Neural-network predictions:

(102) Hf2Rh2BiSb surface (Cmcm); ML-RPBE; adsorption energy of N by RPBE: -0.84 eV
(01-12) ordered Hf0.2Ti0.8N surface (R-3m); ML-RPBE; adsorption energy of C by RPBE: 2.97 eV
(301) Mg2Ir5ZnB2 surface (P4/mbm); ML-RPBE; adsorption energy of CH3 by RPBE: 0.34 eV
(001) Zn2In2Te5 surface (C2); ML-RPBE; adsorption energy of CO by RPBE: -0.15 eV
(001) SmMoSi surface (P4/nmm); ML-RPBE; adsorption energy of COOH by RPBE: -1.36 eV
(011) MnP-type rhodium silicide surface; an ML model of the study of adsorption in HSE06+D4 (starting from r2SCAN's structures); adsorption energy of F by HSE06+D4: -1.32 eV
(130) Zr4BN2 surface (Cmcm); ML-RPBE; adsorption energy of N by RPBE: -2.59 eV
(103) MnTc2Al3 surface (P4/mmm); ML-RPBE; adsorption energy of CO by RPBE: -1.78 eV